Machine-learning estimates, not calculations

ML-estimated HSE06 run on 4H-SiC (P63mc), nearest-neighbour pair of F on the C sublattice and O at a site normally held by Si (remark: shallow levels aren't counted) finished: ε(0/-1) − E_V = 2.38 eV
estimated HSE06 run on m-HfO2, nearest-neighbor pair of a chromium atom at an interstitial site and tungsten substituting for hafnium (remark: shallow levels aren't counted) finished: E_C − ε(+3/+2) = 3.23 eV